# Values estimated by a neural network for known or invented materials

| compound | space group | theory | result |
|---|---|---|---|
| Ti2IBrCl2 | Pmn2_1 | ML-r2SCAN+U+rVV10 | hole effective mass 10.4 m0 |
| ScGaAl2S6 | P-1 | ML-HSE06 with spin-orbit coupling where it matters, averaged at 300 K, over all directions | average hole effective mass (HSE06) 1.31 m0 |
| TiPbGeO6 | P2_1/c | ML-r2SCAN | hole effective mass 2.98 m0 |
| C12H13NO5 | P-1 | ML-r2SCAN+rVV10 | hole effective mass 9.4 m0 |
| PbSnK12Br16 | P2_1/m | ML-r2SCAN+rVV10 | hole effective mass 8.1 m0 |
| N2H8CuF4 | P2_1/c | ML-r2SCAN+rVV10 | hole effective mass 8.9 m0 |
| SnK2O2 | P2_12_12_1 | ML-r2SCAN+rVV10 | hole effective mass 1.96 m0 |
| C13H12Cl2O5 | P2_1 | ML-r2SCAN+rVV10 | hole effective mass 10.4 m0 |
| TiScMnO5 | Pbca | ML-r2SCAN+U | hole effective mass 6.5 m0 |
| U2CeK3Te6 | C2/m | ML-r2SCAN+rVV10 | hole effective mass 6.8 m0 |
| Cr3Ra4O10 | Cmce | ML-HSE06 | hole effective mass 8.5 m0 |
| Pt3Rb2Se4 | Fmmm | ML-r2SCAN+rVV10 | hole effective mass 1.05 m0 |
| C24H22Na2O12P4 | P-1 | ML-r2SCAN+rVV10 | hole effective mass 8.6 m0 |
| Cs3U2O5F2 | P1 | ML-r2SCAN+U | hole effective mass 18.7 m0 |
| GaAgBa2S4 | P2_1/m | ML-r2SCAN | hole effective mass 0.83 m0 |
| MgAlGa2F11 | P-1 | ML-r2SCAN | hole effective mass 10.8 m0 |
| BaLaAuSe3 | Cmcm | ML-r2SCAN+rVV10 | hole effective mass 0.79 m0 |
| Bi2TeSBr2 | P3m1 | ML-r2SCAN+rVV10 | hole effective mass 1.38 m0 |
| MgYbVCl6 | C2 | ML-r2SCAN+U+rVV10 | hole effective mass 18.2 m0 |
| AgLiSe | Fddd | ML-r2SCAN | hole effective mass 0.68 m0 |
| Bi2CuRb5Te2I8 | I4/mcm | ML-r2SCAN+rVV10 | hole effective mass 1.26 m0 |
| C12H12CoCl2N2Rh2 | P-1 | ML-r2SCAN+rVV10 | hole effective mass 17.7 m0 |
| PaNaSb2 | R-3m | ML-r2SCAN+rVV10 | hole effective mass 1.41 m0 |
| AlInLi2Te4 | I-4 | ML-r2SCAN+rVV10 | hole effective mass 0.76 m0 |
| Ga7InNa24Br48 | Pmm2 | ML-r2SCAN+rVV10 | hole effective mass 8.3 m0 |
| TaSnGaO6 | P-31c | ML-r2SCAN | hole effective mass 3.03 m0 |
| Sn2TeI2 | Pnma | ML-r2SCAN+rVV10 | hole effective mass 0.54 m0 |
| Li2Ga2H3F9 | P1 | ML-r2SCAN | hole effective mass 9.0 m0 |
| Cs2Mg4SiF14 | C2/m | ML-r2SCAN | hole effective mass 15.0 m0 |
| BiBe2Rb2Sb | P4mm | ML-r2SCAN+rVV10 | hole effective mass 0.39 m0 |
| C10H10O6 | C2/c | ML-r2SCAN+rVV10 | hole effective mass 5.9 m0 |
| AuAg3Fe20S32 | P2_1/m | ML-r2SCAN | hole effective mass 2.92 m0 |